Surrogate-model predictions

sinoite (disilicon dinitride oxide), Cl–vacancy defect pair (Cl_i–V_N)
functional: surrogate hybrid DFT (HSE06)
remark: shallow levels aren't counted
transition level above valence band (+2/+1): 1.21 eV

zinc-blende InP (space group F-43m), As on In's site next to interstitial Na
functional: ML-predicted hybrid DFT (HSE06)
remark: shallow levels aren't counted
transition level above valence band (+2/+1): 0.33 eV